Machine-learning estimates, not calculations

crystal & symmetry & system & method & remark & result \\
\hline
4H-SiC & - & P_C–Pd_Si complex & ML-predicted HSE06 & - & E_bind (positive means attraction) for Fermi energy at mid-gap 0.97 eV \\
wurtzite AlN & P63mc & Ag on Al's site next to Ga on Al's site & ML-predicted HSE06 & - & E_bind (positive means attraction) for Fermi energy at the valence band edge 0.03 eV \\
monoclinic ZrO2 & P2_1/c, no. 14 & B_Zr–Sr_Zr complex & ML-predicted HSE06 & shallow levels aren't counted & (-/3-) CTL above the VBM 1.98 eV \\
o-HfO2 & Pca2_1, no. 29 & Cd_Hf–Cr_i complex & surrogate HSE06 & - & E_bind (positive means attraction) for (Cd_Hf–Cr_i)^{2-} formed from Cd_Hf^{2-} + Cr_i^{0} 0.46 eV \\
SiO2 & P3221 & Cu migration by the interstitial mechanism, α-quartz, charge +2 & ML-predicted r2SCAN & - & migration barrier 0.14 eV \\
β-Ga2O3 & C2/m, no. 12 & La_Ga–V_O complex & surrogate HSE06 & - & E_bind (positive means attraction) for (La_Ga–V_O)^{2+} formed from La_Ga^{0} + V_O^{2+} 0.8 eV \\
scandium oxide (Sc2O3) & Ia-3, no. 206 & Sc-vacancy-assisted migration of Sc-site As, bixbyite, charge state -3 & ML-predicted r2SCAN & - & migration barrier 2.44 eV \\
theta-Al2O3 & C2/m, no. 12 & C_Al–Sn_Al complex & ML-predicted HSE06 & shallow levels aren't counted & (2+/0) CTL above the VBM 3.98 eV \\
c-Si & - & Ge_Si–V_Si complex & ML-estimated HSE06 & shallow levels aren't counted & (-/2-) CTL above the VBM 1.04 eV \\
wurtzite ZnO & - & Cd_Zn–La_Zn complex & ML-predicted HSE06 & - & E_bind (positive means attraction) for neutral pair from neutral constituents 0.06 eV \\
ordered Hf0.5Zr0.5O2 & Pc, no. 7 & Fe_Hf–V_Zr complex, modeled as an ordered alloy & surrogate HSE06 & - & E_bind (positive means attraction) for (Fe_Hf–V_Zr)^{0} formed from Fe_Hf^{0} + V_Zr^{0} 0.54 eV \\
C & Fd-3m & S on C's site next to interstitial Li & ML-estimated HSE06 & shallow levels aren't counted & (0/-) CTL above the VBM 4.69 eV \\